compound	symmetry	theory	plasma frequency ωp [eV]
Ca3 Pt2 Sr2	C2/m, No. 12	ML-DFT-r2SCAN	2.58
MgAu2Ti3	Immm	ML-DFT-r2SCAN	2.71